Surrogate-model predictions

crystal, theory, remark, result
trigonal Co₂AlSi₂ (0001)/tetragonal molybdenum disilicide (001), ML-predicted r2SCAN+rVV10, -, separation work 3.26 J/m^2
orthorhombic lanthanum gallate (110)/cubic zinc sulfide (110), ML-predicted r2SCAN+rVV10, -, separation work 0.8 J/m^2
Pnnm CrB4(001) on Pnnm FeAs2(010), ML-predicted r2SCAN+rVV10, this method failed a lab check: work of separation, separation work 2.56 J/m^2
tetragonal Y₂BiO₂ (101)/CsCl-type NdZn (110), ML-predicted r2SCAN+rVV10, -, separation work 1.54 J/m^2
tetragonal dizirconium silicide (211)/B1 potassium iodide (110), ML-predicted r2SCAN+rVV10, this method failed a lab check: work of separation, separation work 0.57 J/m^2
orthorhombic RbO (013)/cubic calcium fluoride (110), ML-predicted r2SCAN+rVV10, -, separation work 0.17 J/m^2
cubic TiIr₃ (110)/cubic YIr₂ (111), ML-predicted r2SCAN+rVV10, -, separation work 4.57 J/m^2
film of rhodium (111) on N-terminated ε-Fe2N-type ditantalum nitride (11−21), ML-predicted r2SCAN+rVV10, "this method has passed no lab check, and failed one on pairs that react", ideal work of separation (W_sep) 3.52 J/m^2
I4/mmm WSi2(001) on P-4m2 InGaSb2(100) [zincblende (110)], ML-predicted r2SCAN+rVV10, this method failed a lab check: work of separation, separation work 1.36 J/m^2
trigonal Ge₂As₂Te₅ (0001)/zinc-blende zinc telluride (111)A, ML-predicted r2SCAN+rVV10, -, separation work 0.33 J/m^2
hexagonal YGa₂ (0001)/bcc niobium (110), ML-predicted r2SCAN+rVV10, -, separation work 3.19 J/m^2
tetragonal zirconium silicon sulfide (001)/sillenite Bi₁₂GeO₂₀ (100), ML-predicted r2SCAN+rVV10, this method failed a lab check: work of separation, separation work 0.67 J/m^2